| crystal | symmetry | case | method | remark | result |
|---|---|---|---|---|---|
| Ca2SnO4(111)/BaHI(001) | - | - | ML-r2SCAN+rVV10 with HSE06 band edges | - | hole barrier from Ca2SnO4 into BaHI -1.03 eV |
| C3S3Sc2Y4 | C2/c, monoclinic | (11-1)-oriented surface | ML-RPBE | - | ΔE_H (RPBE) -0.69 eV |
| AlGaN2(0001) with a RhTe overlayer | - | - | ML-r²SCAN | - | interface energy E_int 1.45 J/m² |
| SrPd2Sc | P63/mmc | - | ML-r²SCAN | - | resistivity ρ at 300 K 15.0 micro-ohm cm |
| LiMgO4Sb | Imma, orthorhombic | V_O^× defect, O-rich limit | ML-r²SCAN | - | defect formation enthalpy ΔHf 3.91 eV |
| InAs0.3125P0.6875/Al0.5Ga0.5As0.375Sb0.625 on InP(110) | - | - | ML-HSE06 with spin–orbit coupling | this method failed a lab check | electron barrier from InAs0.3125P0.6875 into Al0.5Ga0.5As0.375Sb0.625 0.74 eV |
| Zr2Sn3Se6 | R-3m | - | ML-r2SCAN+rVV10 | - | predicted band gap Eg 0.00 eV |
| Cu3Sb4Y3 | I-43d, cubic | - | ML-r2SCAN+rVV10 | without LO-TO splitting | highest optical phonon frequency at Γ 210 cm⁻¹ |
| Si(111) with an AuGa2 overlayer | - | - | ML-r2SCAN with HSE06 band edges | this method failed a lab check | n-type SBH 0.74 eV |
| P6/mmm YSi2(11-20) on Fm-3m YP(100) | - | - | ML-r2SCAN+rVV10 | this method failed a lab check | work per unit area to separate the interface into two free surfaces 1.06 J/m² |
| CsEuS4Si | P212121, orthorhombic | V_Cs^× defect, Cs-rich limit | ML-r2SCAN+rVV10 | - | defect formation enthalpy ΔHf 4.42 eV |
| β-Al1.5In0.25Ga0.25O3/β-AlInxGa1−xO3 (x = 0.5) grown on β-Al0.5Ga1.5O3(010) | - | - | an ML model of a dielectric-dependent hybrid with spin–orbit coupling | this method failed a lab check | electron barrier from β-Al1.5In0.25Ga0.25O3 into β-AlIn0.5Ga0.5O3 -1.01 eV |